titanite-type TaAlCaO5, Ni(Ta) / ML-r²SCAN with HSE06 band edges (remark: further charges may be stable) / transition level above valence band (0/-1) 1.3 eV
P4/nmm AcOCl(001) on P4/nmm BiOI(001) / ML-r²SCAN+rVV10 (remark: this method failed a lab check) / work of separation 0.3 J/m²